Approximate values: calculated results with some random noise added.

Applied to the arsenic impurity occupying germanium site 2 in plane 2, surrounded by 4 Ge, at an amorphous Ti0.50Ge0.50 contact on germanium (sample 1), approximate r²SCAN (Ansatz, unrelaxed) gives the electron Schottky barrier shift ΔφBn as about -0.30 eV.
When C for Ge in the film (site 1, with 5 Ti and 1 Ge as neighbours) at a contact of amorphous Ti0.50(Si,Ge)0.50 on Si0.5Ge0.5, sample 13 is treated with approximate HSE06 + spin-orbit coupling, the electron Schottky barrier shift ΔφBn is 0.09 eV.
In the case of P for Si in plane 1 (site 3, with 2 Ni and 2 Si as neighbours) at a contact of amorphous Ni0.50Si0.50 on Si, sample 2, the electron Schottky barrier shift ΔφBn from approximate HSE06 + spin-orbit coupling is about -0.15 eV.
We consider sample 1 of the contact of amorphous Ti0.50(Si,Ge)0.50 on Si0.5Ge0.5 with Ge replaced by B at plane 3, site 3 (2 Ge and 2 Si neighbours), for which the approximate r²SCAN (Ansatz, unrelaxed, k points: 4) electron Schottky barrier shift ΔφBn is about 0.59 eV.
Within the approximate r²SCAN (VASP, relaxed) approximation, the electron Schottky barrier shift ΔφBn for Ga replacing Si in atomic layer 5 of the interface between amorphous Ti0.50(Si,Ge)0.50 and Si0.5Ge0.5 (site 3, coordinated to 1 Ge and 3 Si, wide sample 3) takes the value 0.48 eV.
Modelling the antimony impurity occupying silicon site 3 in plane 5, surrounded by 4 Si, at an amorphous Ni0.50Si0.50 contact on silicon (sample 4) with approximate r²SCAN (VASP, relaxed, k points: 6, spin orbit: False), one finds that the electron Schottky barrier shift ΔφBn is -1.27 eV.
Density functional theory with approximate r²SCAN (VASP, relaxed, k points: 3) puts the electron Schottky barrier shift ΔφBn for Ga for Ge in plane 5 (site 5, with 3 Ge and 1 Si as neighbours) at a contact of amorphous Ti0.50(Si,Ge)0.50 on Si0.5Ge0.5, wide sample 3 at about 0.4 eV.
For reference, the approximate HSE06 + spin-orbit coupling electron Schottky barrier shift ΔφBn for C for Si in plane 3 (site 2, with 2 Ge and 2 Si as neighbours) at a contact of amorphous Ti0.62(Si,Ge)0.38 on Si0.5Ge0.5, sample 1 is about 0.00 eV.
For the electron Schottky barrier shift ΔφBn for substitutional Sn on Si site 1 (3 Ge and 1 Si neighbors) in layer 5 of the a-Ti0.50(Si,Ge)0.50/Si0.5Ge0.5 interface (sample 13), the approximate HSE06 + spin-orbit coupling value is about -0.1 eV.
System: Al for Si in plane 1 (site 1, with 1 Ti and 4 Si as neighbours) at a contact of amorphous Ti0.50Si0.50 on Si, sample 23; functional: approximate HSE06 (VASP, unrelaxed, spin: True); electron Schottky barrier shift ΔφBn: about 0.19 eV.
The approximate r²SCAN (VASP, unrelaxed) data give the electron Schottky barrier shift ΔφBn for Al_Si in the film at the a-Ti0.50Si0.50/Si interface (sample 6, site 1, neighbors: 2 Ti, 4 Si) as 0.37 eV.
The predicted electron Schottky barrier shift ΔφBn for substitutional Al at Ge site 17, coordinated by 5 Ti, 1 Ge and 3 Si, on the film side of the a-Ti0.50(Si,Ge)0.50/Si0.5Ge0.5 interface (wide sample 3), using approximate HSE06 + spin-orbit coupling, is 0.05 eV.
For reference, the approximate HSE06 + spin-orbit coupling electron Schottky barrier shift ΔφBn for the phosphorus impurity occupying silicon site 1 in plane 4, surrounded by 4 Si, at an amorphous Co0.50Si0.50 contact on silicon (sample 1) is about -0.66 eV.
Modelling P_Ge in the film at the a-Ti0.50Ge0.50/Ge interface (sample 1, site 6, neighbors: 7 Ti, 1 Ge) with approximate r²SCAN (VASP, relaxed), one finds that the electron Schottky barrier shift ΔφBn is about 0.01 eV.
If you need the electron Schottky barrier shift ΔφBn for the boron impurity occupying silicon site 1 in plane 3, surrounded by 4 Si, at an amorphous Ti0.33Si0.67 contact on silicon (sample 4), approximate r²SCAN (Ansatz, unrelaxed) gives 0.8 eV.
Using approximate HSE06 + spin-orbit coupling, we find that the electron Schottky barrier shift ΔφBn for B for Si in the film (site 10, with 6 Ti and 1 Si as neighbours) at a contact of amorphous Ti0.50Si0.50 on Si, sample 17 is about 0.0 eV.
If approximate r²SCAN (Ansatz, on VASP's structure) is used for substitutional Ga on Si site 4 (1 Ti and 4 Si neighbors) in layer 2 of the a-Ti0.50Si0.50/Si interface (sample 15), the resulting electron Schottky barrier shift ΔφBn is about 0.0 eV.
For substitutional Ga on Si site 1 (1 Ge and 3 Si neighbors) in layer 2 of the a-Ti0.50(Si,Ge)0.50/Si0.5Ge0.5 interface (sample 13), the electron Schottky barrier shift ΔφBn expected from approximate r²SCAN (Ansatz, on VASP's structure) is about 0.2 eV.
